Regarding Sr3Sc2Cu2W2O5 (No. 139), its ML-estimated lattice constant c is 5.7 Å.